Surrogate-model predictions

| Crystal | Functional | Remark | Result |
|---|---|---|---|
| Ta<sub>2</sub>Se<sub>3</sub>(10-1) with a Hf<sub>5</sub>Ge<sub>3</sub>(10-10) overlayer | ML-estimated r2SCAN+rVV10 | - | interface separation energy 2 J/m2 |
| PtSn(10-10) with a TaSi<sub>2</sub>(0001) overlayer | ML-estimated r2SCAN+rVV10 | - | interface separation energy 1.9 J/m2 |
| polar orthorhombic hafnia-type HfO<sub>2</sub>(210)–Ce(001) interface | ML-estimated r2SCAN+rVV10 | this method failed a lab check: a work of adhesion's change between two substrates | work of interfacial separation per unit area 1.8 J/m2 |
| Pt<sub>6</sub>Si<sub>5</sub>(001) with a ThSe(100) overlayer | ML-estimated r2SCAN+rVV10 | - | interface separation energy 2.7 J/m2 |
| Cu<sub>2</sub>ZnGeSe<sub>4</sub>(101) with a W<sub>2</sub>C(010) overlayer | ML-estimated r2SCAN+rVV10 | this method failed a lab check: work of separation | interface separation energy 2.7 J/m2 |
| Li<sub>2</sub>O(111) with a Pt<sub>2</sub>Si<sub>3</sub>(0001) overlayer | ML-estimated r2SCAN+rVV10 | this method failed a lab check: work of separation | interface separation energy 1.3 J/m2 |
| Cu<sub>2</sub>ZnGeSe<sub>4</sub>(101) with a LaVO<sub>4</sub>(011) overlayer | ML-estimated r2SCAN+rVV10 | - | interface separation energy 0.6 J/m2 |
| Ta<sub>2</sub>Si(101) with a Ni<sub>3</sub>B(001) overlayer | ML-estimated r2SCAN+rVV10 | - | interface separation energy 4.9 J/m2 |
| CuAl<sub>2</sub>(101) with a Ta<sub>2</sub>B(101) overlayer | ML-estimated r2SCAN+rVV10 | - | interface separation energy 4.7 J/m2 |
| CdCN<sub>2</sub>(01-12) with a Cu<sub>6</sub>Sn<sub>5</sub>(001) overlayer | ML-estimated r2SCAN+rVV10 | this method failed a lab check: work of separation | interface separation energy 0.8 J/m2 |
| MoO<sub>2</sub>(100)–Sr(111) interface | ML-estimated r2SCAN+rVV10 | this method has passed no lab check, and failed one on pairs that react | work of interfacial separation per unit area 2.1 J/m2 |
| Ho(10-11) with a NbAs<sub>2</sub>(20-1) overlayer | ML-estimated r2SCAN+rVV10 | - | interface separation energy 3.3 J/m2 |
| AgInTe<sub>2</sub>(110) with a ZrSe<sub>3</sub>(001) overlayer | ML-estimated r2SCAN+rVV10 | - | interface separation energy 0.2 J/m2 |
| MgSe(100) with a LaCuO<sub>2</sub>(01-12) overlayer | ML-estimated r2SCAN+rVV10 | - | interface separation energy 1 J/m2 |
| Ta<sub>2</sub>C(10-10) with a tetragonal YSi<sub>2</sub>(103) overlayer | ML-estimated r2SCAN+rVV10 | - | interface separation energy 3.9 J/m2 |
| SrMg<sub>2</sub>As<sub>2</sub>(10-11) with a CuAlTe<sub>2</sub>(001) overlayer | ML-estimated r2SCAN+rVV10 | - | interface separation energy 0.4 J/m2 |